# Neural-network predictions for known or invented materials (not first-principles results)

C8H8N4S (P31m)
functional: ML-HSE06
estimated band gap: 3.97 eV

YSc3Bi3SbTe12 (P-1)
functional: ML-GW (G0W0@r2SCAN)
estimated band gap: 1.40 eV

SrGa2Te4 (C2/c)
functional: ML-HSE06
estimated band gap: 1.32 eV

Pu2TlAgPbCl11 (P21)
functional: ML-HSE06
estimated band gap: 1.30 eV

Zr2Ir5Se9 (C2/m)
functional: ML-HSE06
estimated band gap: 0.00 eV

TbSc6Sb4Te2S (P-3m1)
functional: ML-HSE06
remark: 4f levels left out
estimated band gap: 0.00 eV

Mg3Sb6IrRhS15 (Pm)
functional: ML-G0W0 with spin-orbit coupling
estimated band gap: 1.45 eV

Zn6TcO8 (Fm-3m)
functional: ML-HSE06
estimated band gap: 2.55 eV

Sr4As2O (I4/mmm)
functional: ML-HSE06
estimated band gap: 1.81 eV

Li2Ag11BrCl12 (I4/m)
functional: ML-G0W0 with spin-orbit coupling
estimated band gap: 2.77 eV

K9CrW2N9 (Fdd2)
functional: ML-HSE06
estimated band gap: 2.57 eV

Sr3Ga3SbGe2O14 (P321)
functional: ML-HSE06
estimated band gap: 4.94 eV

BaRaHf2Si3O12 (P4/nmm)
functional: ML-HSE06
estimated band gap: 6.36 eV

Ca6Cu6BiP5 (P-62m)
functional: ML-HSE06
estimated band gap: 0.00 eV

C10H12F6CoN4O6S2 (P-1)
functional: ML-HSE06
estimated band gap: 4.30 eV

LaMn6Ge6 (P6/mmm)
functional: ML-HSE06
estimated band gap: 0.00 eV

TaVO5 (Pnma)
functional: ML-DD-r2SCANH with spin-orbit coupling
estimated band gap: 4.40 eV

FrCuThSe3 (Cmcm)
functional: ML-HSE06
estimated band gap: 2.58 eV

Ba7PrRu16O48 (P31m)
functional: ML-HSE06
remark: 4f levels left out
estimated band gap: 1.78 eV

Zn3Ag6Ge2PbSe12 (P-1)
functional: ML-HSE06
estimated band gap: 0.66 eV

Ra2CaPtO6 (P6_3/mmc)
functional: ML-HSE06
estimated band gap: 0.07 eV

CsCrPuS3 (Cmcm)
functional: ML-HSE06
estimated band gap: 0.04 eV

Sr4LaMn5O13 (P1)
functional: ML-HSE06
estimated band gap: 1.39 eV

Sr10Mg5W3Mo2O30 (I4/m)
functional: ML-DD-r2SCANH with spin-orbit coupling
estimated band gap: 4.53 eV

SP2N4 (Cmm2)
functional: ML-HSE06
estimated band gap: 3.99 eV

Ag3GeBr2F6 (C2/m)
functional: ML-HSE06
estimated band gap: 0.00 eV

Nb2CrRu4S10O12 (C2/m)
functional: ML-HSE06
estimated band gap: 0.85 eV

CaRu2AsGa (I4mm)
functional: ML-HSE06
estimated band gap: 0.00 eV

La2TcO5 (I4/m)
functional: ML-HSE06
estimated band gap: 2.15 eV

BaAg2GeTe3O (P1)
functional: ML-HSE06
estimated band gap: 0.80 eV

AcSiNiSb (P3)
functional: ML-HSE06
estimated band gap: 0.00 eV

Fe3GeH (Pm-3m)
functional: ML-HSE06
estimated band gap: 0.00 eV